1. Ca3WO5Br2 (space group Pnma): ML-r2SCAN volume per atom 17.9 Å³/atom
2. potassium lead fluoride (K$_3$Pb$_2$F$_7$) (space group I4/mmm, tetragonal): ML-r2SCAN + SOC valence-band spin-splitting strength α$_v$ 0.0000 eV Å
3. Ca3Hf14SiMoO35 (space group P31m): ML-r2SCAN total magnetic moment per atom 0.036 μ_B/atom
4. Ru$_2$GeSc (space group Fm-3m, cubic): ML-r2SCAN magnitude of the spin polarisation P at the Fermi energy 27.4 %
5. intermetallic LuZn$_3$ (space group Pnma, orthorhombic): ML-r2SCAN spectral reflectance R(λ) at 633 nm 58.9 %
6. aluminum zirconium oxide (Al$_2$Zr$_2$O$_7$) (space group C2/m, monoclinic): ML-r2SCAN r2SCAN band gap without spin-orbit coupling 4.93 eV
7. intermetallic Mg$_2$IrSn$_2$ (space group C2/m, monoclinic): ML-r2SCAN volume-normalised absorption cross-section of a small spherical particle in water over 400–700 nm 16.4 μm²/μm³
8. calcium titanium beryllium nitride (CaTi$_3$Be$_{20}$N$_{18}$) (space group C2, monoclinic): ML-r2SCAN shifted to the HSE06 gap absorption coefficient at 589 nm from direct transitions 0.0 per μm
9. Sr3Ag2Sn2P4 (space group P-3m1): ML-r2SCAN+rVV10 Debye velocity 2.55 km/s
10. P4/mmm MnPt(001) on Fddd TiGe2(001): ML-r2SCAN+rVV10 contact potential 0.65 eV
11. intermetallic LaMgPt$_4$ (space group F-43m, cubic): ML-r2SCAN second-order elastic constant C$_{44}$ 64.9 GPa
12. MnMgO3 (space group Ibca): ML-r2SCAN+U modulus of elasticity in tension 219 GPa